Output of a DFT surrogate for real and hypothetical materials (not first-principles results):

Formula; Functional; Remark; Work of separation W_sep [J/m²]
Nb2PdSe6 homobilayer; ML-r²SCAN+rVV10; this method failed a lab check; 0.355
InLu2Te4Cl homobilayer; ML-r²SCAN+rVV10; this method failed a lab check; 0.264
Cu3Se2O6Cl2 homobilayer; ML-r²SCAN+rVV10; this method failed a lab check; 0.270
CdBr2 homobilayer; ML-r²SCAN+rVV10; this method failed a lab check; 0.185